Surrogate-model predictions for known or invented materials.

[ML-r²SCAN+rVV10] glassy Te–Bi–Hf–Zr–O (26.4 at.% Te, 3.4 at.% Bi, 3.1 at.% Hf, 1 at.% Zr and 66.1 at.% O) (remark: a learned potential made the glass): Young's modulus (Y) = 48.4 GPa
[ML-r²SCAN+rVV10] amorphous In17Zn14Se69 (remark: a learned potential made the glass): Young's modulus (Y) = 26.8 GPa
[ML-r²SCAN] melt-quenched amorphous FeNiAl (atomic ratio Fe:Ni:Al = 70:18:12) (remark: a learned potential made the glass; the modulus is about 15% above a fully relaxed glass's): Young's modulus (Y) = 141 GPa
[ML-r²SCAN+rVV10] amorphous La56S44 oxide (remark: a learned potential made the glass): Young's modulus (Y) = 58 GPa
[ML-r²SCAN+rVV10] glassy In6TeSe3 (remark: a learned potential made the glass): Young's modulus (Y) = 35.9 GPa
[ML-r²SCAN+rVV10] glassy Ta–Hf–Mg–Si–O (14.8 at.% Ta, 8.9 at.% Hf, 6.3 at.% Mg, 3 at.% Si and 67.1 at.% O) (remark: a learned potential made the glass): Young's modulus (Y) = 109 GPa
[ML-r²SCAN+rVV10] glassy Al–W–Ti–Si–O (25.3 at.% Al, 5.7 at.% W, 2.5 at.% Ti, 2.1 at.% Si and 64.3 at.% O) (remark: a learned potential made the glass): Young's modulus (Y) = 115 GPa
[ML-r²SCAN+rVV10] amorphous Zr69H31 at 1.797 g/cm³ (remark: a learned potential made the glass): Young's modulus (Y) = 76 GPa
[ML-r²SCAN+rVV10] glassy SiSbTeSe (atomic ratio Si:Sb:Te:Se = 16:25:6:53) (remark: a learned potential made the glass): Young's modulus (Y) = 16.0 GPa
[ML-r²SCAN+rVV10] glassy AsSbTe (atomic ratio As:Sb:Te = 5:9:86) (remark: a learned potential made the glass): Young's modulus (Y) = 19.7 GPa
[ML-r²SCAN+rVV10] amorphous Si91Mo9 oxide (remark: a learned potential made the glass): Young's modulus (Y) = 64 GPa
[ML-r²SCAN+rVV10] amorphous Ge32Sb23Al13Te32 (remark: a learned potential made the glass): Young's modulus (Y) = 38.3 GPa
[ML-r²SCAN+rVV10] glassy Al–W–Te–O (21.5 at.% Al, 8.5 at.% W, 4.1 at.% Te and 65.9 at.% O) (remark: a learned potential made the glass): Young's modulus (Y) = 83 GPa
[ML-r²SCAN] amorphous Ni53Al27B14Si6 (remark: a learned potential made the glass; the modulus is about 15% above a fully relaxed glass's): Young's modulus (Y) = 146 GPa
[ML-r²SCAN+rVV10] amorphous N51Si30Ta19 oxide (remark: a learned potential made the glass): Young's modulus (Y) = 59 GPa
[ML-r²SCAN+rVV10] glassy CoAgTe (atomic ratio Co:Ag:Te = 31:24:45) (remark: a learned potential made the glass): Young's modulus (Y) = 42.1 GPa